# Neural-network predictions

ML-DFT-r2SCAN gives trigonal K$_3$In$_3$Mo$_4$W$_2$O$_{24}$ (P$\bar{3}$m1, trigonal) (T = 300 K) an isotopically pure lattice thermal conductivity of 0.8 W/m-K.